Surrogate-model predictions

With estimated r2SCAN+rVV10, we obtain for LaZn5(10-10) [P6/mmm] on TaB(010) [Cmcm] an interface separation energy of 3.85 J/m².
With estimated r2SCAN+rVV10, we obtain for InSb(110) [F-43m] on SiC2N4(100) [Pn-3m] an interface separation energy of 1.16 J/m².
Calculations on Co2FeAl(110) [Fm-3m] on ZrRh3(100) [Pm-3m] with estimated r2SCAN+rVV10 yield an interface separation energy of 4.46 J/m².
Calculations on ZrB2(0001) [P6/mmm] on NiTiO3(0001) [R-3] with estimated r2SCAN+rVV10 (remark: this method failed a lab check: work of separation) yield an interface separation energy of 2.97 J/m².
With estimated r2SCAN+rVV10, we obtain for Ta3Al2C(110) [P4132] on Ca(100) [Fm-3m] an interface separation energy of 2.33 J/m².
Calculations on Pm-3m Ba3SnO(110) on Pmc21 AlGaN2(100) [wurtzite (11-20)] with estimated r2SCAN+rVV10 (remark: this method failed a lab check: work of separation) yield an interface separation energy of 1.07 J/m².
Calculations on NiMnSb(111) [F-43m] on Ru(0001) [P63/mmc] with estimated r2SCAN+rVV10 yield an interface separation energy of 4.01 J/m².
With estimated r2SCAN+rVV10, we obtain for PdHg(110) [P4/mmm] on Bi2Ru2O7(111) [Fd-3m] an interface separation energy of 1.03 J/m².